Machine-learning estimates, not calculations

With ML-r²SCAN+rVV10, we obtain for P42/mnm MgF2(101) on F-43m AlSb(100) a work of separation of 0.44 J/m².

With ML-r²SCAN+rVV10, we obtain for rhombohedral Ti₈C₅(011̄2) with an antiperovskite Ti₃AlN(110) overlayer a work of separation of 3.93 J/m².

Calculations on tetragonal ZnSiAs₂(101) with a rhombohedral CsICl₂(011̄2) overlayer with ML-r²SCAN+rVV10 yield a work of separation of 0.47 J/m².

Calculations on Bi₂O₃(1̄01) (bismite type) with a CuPd(110) overlayer with ML-r²SCAN+rVV10 (remark: this method failed a lab check: a work of adhesion's change between two substrates) yield a work of separation of 1.08 J/m².

With ML-r²SCAN+rVV10, we obtain for Pm-3m NiAl(110) on Cmc21 Sr2Nb2O7(010) (remark: this method failed a lab check: work of separation) a work of separation of 1.16 J/m².

Calculations on C2/m CoGe(100) on Pnma TiSi(110) with ML-r²SCAN+rVV10 yield a work of separation of 3.35 J/m².

With ML-r²SCAN+rVV10, we obtain for Fm-3m Co2FeAl(110) on I-4 ZnIn2Se4(100) (remark: this method failed a lab check: work of separation) a work of separation of 1.48 J/m².

With ML-r²SCAN+rVV10, we obtain for Fm-3m Cu(111) on P42/nmc HgI2(001) (remark: this method failed a lab check: work of separation) a work of separation of 1.05 J/m².

Calculations on bcc Li(110) with a cubic Ir(111) overlayer with ML-r²SCAN+rVV10 yield a work of separation of 3.21 J/m².

Calculations on orthorhombic YF₃(010) with a CrB-type TaB(111) overlayer with ML-r²SCAN+rVV10 (remark: this method failed a lab check: work of separation) yield a work of separation of 0.77 J/m².

With ML-r²SCAN+rVV10, we obtain for Pm-3m BaNbO3(100) on P212121 BeO2H2(001) (remark: this method failed a lab check: work of separation) a work of separation of 0.91 J/m².

With ML-r²SCAN+rVV10, we obtain for Pm-3m LaZn(110) on I-42m NiSi3P4(102) (remark: this method failed a lab check: work of separation) a work of separation of 2.28 J/m².

Calculations on Pna21 BeSiN2(010) on R-3c IrF3(10-11) with ML-r²SCAN+rVV10 yield a work of separation of 2.18 J/m².

Calculations on cubic SiC₂N₄(100) with a tetragonal TaMoN(001) overlayer with ML-r²SCAN+rVV10 (remark: this method failed a lab check: work of separation) yield a work of separation of 1.3 J/m².

With ML-r²SCAN+rVV10, we obtain for Ca(001) on C-ended WC(0001) (tungsten carbide structure) (remark: this method has passed no lab check, and failed one on pairs that react) a work of separation of 3.63 J/m².

Calculations on tetragonal WSi₂(101) with a hexagonal Nb₂AlC(0001) overlayer with ML-r²SCAN+rVV10 yield a work of separation of 4.52 J/m².

Calculations on orthorhombic Pd₃S(111) with a delafossite PtCoO₂(011̄2) overlayer with ML-r²SCAN+rVV10 yield a work of separation of 1.97 J/m².

Calculations on orthorhombic W₂C(010) with a cubic Ir(100) overlayer with ML-r²SCAN+rVV10 yield a work of separation of 5.98 J/m².

Calculations on cubic MgAl₂O₄(111) with a tetragonal WSi₂(110) overlayer with ML-r²SCAN+rVV10 (remark: this method failed a lab check: work of separation) yield a work of separation of 2.26 J/m².

Calculations on orthorhombic Li₂PdO₂(001) with a TiSi₂(111) (Fddd) overlayer with ML-r²SCAN+rVV10 (remark: this method failed a lab check: work of separation) yield a work of separation of 1.09 J/m².

Calculations on α-Pt₂Si(100) with a tetragonal CuAu(101) overlayer with ML-r²SCAN+rVV10 yield a work of separation of 2.69 J/m².

With ML-r²SCAN+rVV10, we obtain for β-NaN₃(011̄2) with a rosiaite-type PbSb₂O₆(101̄1) overlayer a work of separation of 0.74 J/m².

Calculations on cubic TiIr₃(100) with a fcc Cu(100) overlayer with ML-r²SCAN+rVV10 yield a work of separation of 4.02 J/m².

Calculations on Fd-3m MgAl2O4(100) on I41/a BaWO4(001) with ML-r²SCAN+rVV10 yield a work of separation of 1.91 J/m².

With ML-r²SCAN+rVV10, we obtain for tetragonal ZrSiSe(001) with a cubic FeNi₃(111) overlayer a work of separation of 1.58 J/m².

With ML-r²SCAN+rVV10, we obtain for trigonal PtS₂(0001) with an orthorhombic Mo₂C(101) overlayer (remark: this method failed a lab check: work of separation) a work of separation of 2.1 J/m².

With ML-r²SCAN+rVV10, we obtain for rocksaline MgMoN₂(0001) with a cubic TiC(100) overlayer (remark: this method failed a lab check: work of separation) a work of separation of 1.87 J/m².

With ML-r²SCAN+rVV10, we obtain for R-3m Bi(0001) on Im-3m W(110) a work of separation of 1.52 J/m².

Calculations on rhombohedral Ni₃Se₂(101̄1) with an orthorhombic Cu₃Sn(021) overlayer with ML-r²SCAN+rVV10 yield a work of separation of 1.18 J/m².

Calculations on fluorite-type NiSi₂(110) with a cubic Mo₃Ge(100) overlayer with ML-r²SCAN+rVV10 yield a work of separation of 3.15 J/m².

Calculations on P4/nmm BiOBr(001) on F-43m AlSb(100) with ML-r²SCAN+rVV10 yield a work of separation of 0.5 J/m².

Calculations on rhombohedral Sr₂NBr(101̄1) with a hexagonal Be(101̄0) overlayer with ML-r²SCAN+rVV10 (remark: this method failed a lab check: work of separation) yield a work of separation of 0.78 J/m².